Approximate values: calculated results with some random noise added.

For the β-(Al$_x$Ga$_{1-x}$)$_2$O$_3$ (x = 0.625)/β-(Al$_x$Ga$_{1-x}$)$_2$O$_3$ (x = 0.75) heterojunction grown on β-Al$_{0.25}$Ga$_{1.75}$O$_3$(010) (remark: this method failed a lab check: barrier for holes), we find the approximate dielectric-dependent hybrid+SOC VBO (β-Al$_{1.25}$Ga$_{0.75}$O$_3$ − β-Al$_{1.5}$Ga$_{0.5}$O$_3$) to be about 0.14 eV.
Entry for β-In0.25Ga1.75O3/β-Al0.25Ga1.75O3 on β-In0.25Ga1.75O3(010) (remark: this method failed a lab check: barrier for holes): approximate dielectric-dependent hybrid+SOC VBO (β-In$_{0.25}$Ga$_{1.75}$O$_3$ − β-Al$_{0.25}$Ga$_{1.75}$O$_3$) = about -0.24 eV.
Approximate HSE06+SOC VBO (ZnO − Mg$_{0.0625}$Cd$_{0.25}$Zn$_{0.6875}$O) for the ZnO/Mg$_{0.0625}$Cd$_{0.25}$Zn$_{0.6875}$O heterojunction grown on ZnO(0001) (remark: this method failed a lab check: barrier for holes): 0.22 eV.
Based on approximate dielectric-dependent hybrid+SOC, the VBO (β-Al$_{1.5}$In$_{0.5}$O$_3$ − β-Al$_{0.75}$Ga$_{1.25}$O$_3$) for the β-(Al$_x$In$_{1-x}$)$_2$O$_3$ (x = 0.75)/β-(Al$_x$Ga$_{1-x}$)$_2$O$_3$ (x = 0.375) heterojunction grown on β-Ga$_2$O$_3$(−201) (remark: this method failed a lab check: barrier for holes) is estimated at about 0.0 eV.
Question: For the Al$_x$Ga$_{1-x}$N (x = 0.625)/Al$_x$Ga$_{1-x}$N (x = 0.9375) heterojunction grown on AlN(0001) (remark: this method failed a lab check: barrier for holes), what is the VBO (Al$_{0.625}$Ga$_{0.375}$N − Al$_{0.9375}$Ga$_{0.0625}$N) in approximate HSE06+SOC? Answer: 0.00 eV.
For the VBO (Si$_{0.40625}$Ge$_{0.59375}$ − Si) of the Si$_{1-x}$Ge$_x$ (x = 0.59375)/Si heterojunction grown on Si$_{0.75}$Ge$_{0.25}$(001), approximate HSE06+SOC yields 0.45 eV.
